# Machine-learning estimates for materials that may not exist (not first-principles results)

formula	space group	method	hole mass [m_e]
FeReBr6	R-3	ML-r2SCAN+rVV10	4.3
TiNa$_{2}$Br$_{4}$	No. 55	ML-r2SCAN+U	12.7
Pt$_{3}$PuSr$_{4}$Ra$_{4}$O$_{16}$	No. 2	ML-r²SCAN	6.5
ZrClSeBr	No. 99	ML-r2SCAN+rVV10	0.74
Sr2Hf2GeP4O17	P63cm	ML-r²SCAN	5.6
elpasolite CuNaRb$_{2}$F$_{6}$	-	ML-r²SCAN	12.2
SnLa$_{2}$O$_{5}$	No. 62	ML-r²SCAN	4.2
triclinic C₇H₉Cl₂AgN	P1̄, #2	ML-r2SCAN+rVV10	6.6
CsK2Ag3P2	R-3m	ML-r2SCAN+rVV10	0.84
PdAg$_{2}$Br$_{8}$	No. 12	ML-r2SCAN+rVV10	1.96
blossite (V$_{2}$Cu$_{2}$O$_{7}$)	-	ML-r²SCAN	8.9
Be$_{11}$Zn$_{3}$S$_{13}$	No. 1	ML-r2SCAN+rVV10	0.83
LaSAt	R3	ML-r2SCAN+rVV10	1.45
Pb$_{2}$IClF$_{2}$	No. 113	ML-r2SCAN+rVV10	1.34
Sc$_{6}$Te$_{10}$W$_{6}$S$_{11}$	No. 8	ML-r²SCAN	0.86
Cu$_{2}$Zn$_{2}$AsPS$_{8}$	No. 15	ML-r²SCAN	1.75